All results below come from a machine-learned surrogate that estimates what the named method would give; none is a calculation or measurement. Some random noise has been added.

Next is a layer of Sc(0001) on a substrate of Si$_2$N$_2$O(110) with C at an areal density of 13.9 nm^-2 sandwiched between them (remark: not checked against measurements), where estimated r2SCAN puts the work of separation after relaxation at 1.0 J m-2.
According to estimated r2SCAN+rVV10, the relaxed adhesion energy (work per area to split the interface, minimized over which surface keeps the impurity) for the Ag(111)-on-MoSi$_2$(001) interface carrying an amount of Si equivalent to 0.85 ML (remark: this method has passed no lab check, and failed one on pairs that react) equals about 1.8 J m-2.
Estimated r2SCAN separation energy per unit area (after relaxation, impurity kept on the side that minimizes the energy) for a layer of TiN(001) on a substrate of WSi$_2$(001) with H at an areal density of 7.3 nm^-2 sandwiched between them (remark: not checked against measurements): 0.7 J m-2.
The entry for an overlayer of Ir(001) on Y$_2$O$_3$(110) with 8.8e14 atoms/cm² of H at the buried interface (remark: not checked against measurements) records the estimated r2SCAN relaxed film-substrate work of separation as about 1.28 J m-2.
We consider Mo-terminated SrMoO$_3$(001) coated with Mo(110), with 1.00 ML of C at the boundary (remark: not checked against measurements), for which the estimated r2SCAN film-substrate work of separation (including relaxation, with the impurity remaining on the surface where it is more stable) is 1.4 J m-2.
For the TiN(001)/NiGe(210) junction incorporating Ti at 5.0 atoms per nm² (remark: not checked against measurements), the estimated r2SCAN relaxed separation work (lower of the values for leaving the impurity on the film or on the substrate) is 1.53 J m-2.
Estimated work of adhesion (energy per area to part the interface into relaxed surfaces, leaving the impurity where the energy is lower) for the Ga(010)/polar orthorhombic hafnia-structured ZrO$_2$(110) junction incorporating 6.3e14 atoms/cm² of H (remark: not checked against measurements) (estimated r2SCAN): 0.6 J m-2.
As for the Cr(110)-on-VSi-terminated V$_3$Si(001) interface carrying S at a dose of 1.4e15 cm^-2 (remark: this method has passed no lab check, and failed one on pairs that react), the separation energy per unit area (after relaxation, impurity kept on the side that minimizes the energy) with estimated r2SCAN+rVV10 comes out at 1.9 J m-2.
Going by estimated r2SCAN+rVV10, the film-substrate work of separation (including relaxation, with the impurity remaining on the surface where it is more stable) for a film of Ru(0001) on C-terminated W$_2$C(110) with 1/4 ML of N at the interface (remark: this method has passed no lab check, and failed one on pairs that react) should be about 3.29 J m-2.
For the interface between Au(111) and NbN(001) containing an amount of O equivalent to 0.62 ML (remark: not checked against measurements), estimated r2SCAN gives the relaxed film-substrate work of separation as 0.1 J m-2.
Density functional theory with estimated r2SCAN+rVV10 puts the separation energy per unit area (after relaxation, impurity kept on the side that minimizes the energy) for an overlayer of Ag(111) on PtCoO$_2$(01-12) with B at a dose of 2.3e14 cm^-2 at the buried interface (remark: this method has passed no lab check, and failed one on pairs that react) at about 1.2 J m-2.
For reference, the estimated r2SCAN relaxed work of adhesion for a film of Au(001) on TaN-terminated Ta$_2$N(10-11) with 8.5e14 atoms/cm² of Ti at the interface (remark: not checked against measurements) is 4.08 J m-2.
Modelling Au(111)/NiSi$_2$(110) with 6.1 atoms/nm² of B between film and substrate (remark: this method has passed no lab check, and failed one on pairs that react) with estimated r2SCAN+rVV10, one finds that the work of separation after relaxation is 2.09 J m-2.
Within the estimated r2SCAN approximation, the relaxed interfacial work of separation for the Ir(111)-on-Ta$_2$C(0001) interface carrying 1.7e14 P atoms per square centimetre (remark: not checked against measurements) takes the value about 4.6 J m-2.
Next is a layer of NiAl(110) on a substrate of Sc-terminated ScB$_2$(11-21) with 10.7 atoms of B per square nanometre sandwiched between them (remark: not checked against measurements), where estimated r2SCAN puts the relaxed separation energy per unit area at about 3.16 J m-2.
